| crystal | symmetry | theory | largest longitudinal e [C/m²] |
|---|---|---|---|
| magnesium beryllium tantalum oxide MgBe2Ta6O11 | No. 4 | ML-r2SCAN+U and PBEsol+U | 0.66 |
| Li4Al3Ti3O12Br | No. 218 | ML-DFT (r2SCAN) | 0.25 |
| scandium chromium vanadium oxide Sc2CrVO8 | No. 22 | ML-r2SCAN+U and HSE06 | 0.26 |
| KLaGeSe4 | P21 | ML-r2SCAN+rVV10 and r2SCAN | 0.49 |
| barium manganese tungsten oxide BaMnWO6 | No. 149 | ML-r2SCAN+U and HSE06 | 0.19 |
| barium nickel aluminum fluoride BaNiAlF7 | No. 9 | ML-r2SCAN+U and HSE06 | 0.25 |
| ordered W0.25Mo0.75S2 | No. 187 | ML-PBEsol+U | 0.05 |
| RbHfIO6 | No. 182 | ML-DFT (r2SCAN) | 0.02 |
| chalcopyrite MgGeSb2 | - | ML-DFT (r2SCAN) | 0.02 |
| LiScSeS | No. 160 | ML-DFT (r2SCAN) | 0.49 |
| silver hafnium selenide Ag4HfSe4 | No. 121 | ML-r2SCAN+rVV10 and r2SCAN | 0.22 |
| BaGa2O4 (barium gallate) | No. 91 | ML-DFT (r2SCAN) | 0.05 |
| SrPbCdO2Cl2 | No. 8 | ML-DFT (r2SCAN) | 0.64 |
| Ti2MnIn3Sn3F18 | No. 1 | ML-r2SCAN+U+rVV10 and HSE06 | 0.95 |
| BaSrZnWO6 | No. 216 | ML-DFT (r2SCAN) | 0.70 |
| calcium zinc telluride CaZnTe2 | No. 122 | ML-r2SCAN+rVV10 and r2SCAN | 0.38 |
| MgCdTe2 | P3m1 | ML-r2SCAN+rVV10 and r2SCAN | 0.22 |
| Mn3La7O13Cl | No. 219 | ML-r2SCAN+U and HSE06 | 0.29 |
| zirconium palladium antimonide Zr3Pd3Sb4 | No. 220 | ML-DFT (r2SCAN) | 1.19 |
| Cu2SbAlS4 | No. 121 | ML-DFT (r2SCAN) | 0.37 |
| ordered BeTe0.5Se0.5 | No. 160 | ML-r2SCAN+rVV10 and r2SCAN | 0.38 |
| zinc tin vanadium fluoride ZnSnVF6 | No. 1 | ML-r2SCAN+U+rVV10 and HSE06 | 1.08 |
| Li2ZnSiO4 | Pc | ML-DFT (r2SCAN) | 0.86 |
| iron scandium selenide FeSc2Se4 | No. 111 | ML-r2SCAN and PBEsol+U | 0.11 |
| barium strontium magnesium antimonide BaSrMgSb2 | No. 36 | ML-r2SCAN+rVV10 and r2SCAN | 0.68 |
| SbH4N3 | Ima2 | ML-r2SCAN+rVV10 and r2SCAN | 0.26 |
| ZnGa2GeAs4 | I-42m | ML-DFT (r2SCAN) | 0.20 |
| Fe(SeO2)2(AsF6)2 | No. 43 | ML-r2SCAN+U and HSE06 | 0.27 |
| silver magnesium indium selenide AgMgInSe3 | No. 8 | ML-r2SCAN+rVV10 and r2SCAN | 0.30 |
| Y2Ag2Te3Se | No. 8 | ML-r2SCAN+rVV10 and r2SCAN | 0.27 |
| CdZn2Se3 | Cc | ML-DFT (r2SCAN) | 0.10 |
| SrGa2As2O7 | R32 | ML-DFT (r2SCAN) | 0.11 |